| Formula | Symmetry | System | Functional | Remark | Result |
|---|---|---|---|---|---|
| CuVO₃ | R3̄ | N incorporated on the O sublattice, under the most favorable growth conditions for the defect | ML-r²SCAN with HSE06 band edges | further charges may be stable | midgap formation energy 2.58 eV |
| PGe | P2₁3 | - | ML-r²SCAN | without LO-TO splitting | ω_max(Γ) 361 cm^-1 |
| Mo₁₁PdSi₂₄ | P1 | - | ML-r²SCAN | - | bulk modulus 204 GPa |
| Pd₅SnSi | P4/mmm | - | ML-HSE | - | estimated bandgap energy 0.00 eV |